Na2PdBr6 (R-3, rhombohedral)
functional: ML-r2SCAN+rVV10
me* (∥ ab): 1.87 m_0

potassium fluoride (Fm-3m, cubic)
functional: ML-r2SCAN shifted to the HSE06 gap
E_onset (direct absorption, α = 10/μm): 9.12 eV

MgCoZn2 (Cmm2, orthorhombic)
functional: ML-DFT-r2SCAN
DOS(EF): 0.311 per eV per atom

SrVCoF10 (P-1)
functional: ML-r2SCAN+U
spacing of the two lowest conduction bands in the spin channel of the CBM: 0.03 eV

Mo6PtSn2 (P-62m)
functional: ML-DFT-r2SCAN
quasi-static Q_LSPR (−ε1/ε2) at 633 nm: 0.02

Rb2LiAlBi2 (Ibam)
functional: ML-r2SCAN+rVV10
electron DOS effective mass: 0.247 m_0

Rb2K3TcO6 (C2/m, monoclinic)
functional: ML-DFT-r2SCAN
calculated density: 3.87 g/cm3

K4Pd3S2 (P-3m1, trigonal)
functional: ML-DFT-r2SCAN
transverse acoustic velocity: 1.83 km/s

RbPtIO6 (P312, trigonal), 300 K
functional: ML-DFT-r2SCAN
median free path of the heat carriers: 21.9 nm

Ca2UHfN4 (P2/m, monoclinic)
functional: ML-DFT-r2SCAN
estimated energy gap including spin-orbit interaction: 0.00 eV

gallium niobate (Pbcn, orthorhombic)
functional: ML-DFT-r2SCAN
vibrational part of the static dielectric constant: 56

Ba2Zn15Bi2 (R-3m)
functional: ML-DFT-r2SCAN
interband contribution to ε2 at 5 eV: 3.68